Predictions of a model fitted to DFT for known or invented materials.

We ran ML-r²SCAN on the (131) surface plane of Co3O12Te2Y3 in C2/c, No. 15 and found that its surface energy is 1.00 J/m2.
When La4O18PtSi5 in P1, No. 1 is calculated with ML-r²SCAN, the hole mass is 13.3 m_e.
We ran ML-r2SCAN+rVV10 with HSE06 band edges on P4/mmm CuAu(110) on Fm-3m MgO(100), fit 2 (remark: this method failed a lab check) and found that its electron barrier is 3.79 eV.
We ran ML-r2SCAN+rVV10 with HSE06 band edges on monolayer SnS on Mo(110) (remark: this method failed a lab check) and found that its electron barrier is 0.88 eV.
When Ni(111) in contact with Ga-terminated Ti2GaC(0001) (211 MAX type) is calculated with ML-r2SCAN+rVV10 (remark: this method failed a lab check), the work of separation is 3.97 J/m².
When MnGa5 in Cmmm is calculated with ML-r²SCAN, the plasma frequency is 5.42 eV.
We ran ML-r2SCAN+rVV10 on amorphous (Zr0.54Ti0.37Te0.09)O2 (remark: a learned potential made the glass) and found that its Young's modulus is 120 GPa.
We ran ML-HSE06 on the (20-21) surface plane of As2BaMg2 in P-3m1, No. 164 (from the bulk band edges) and found that its ionization energy is 3.88 eV.
When the (101) surface of SmCoPt in Pnma is calculated with ML-r²SCAN, the work function is 2.84 eV.
We ran ML-r2SCAN+rVV10 with HSE06 band edges on the CoSi2(111)–SnSe monolayer interface (remark: this method failed a lab check) and found that its electron barrier is 1.02 eV.
We ran ML-r²SCAN on the (110) surface plane of FeSnZn in P4/nmm, No. 129 and found that its work function is 4.39 eV.
When KNa2O(OH) in I4mm is calculated with ML-r²SCAN (remark: without LO-TO splitting), the highest zone-center phonon frequency is 2906 cm-1.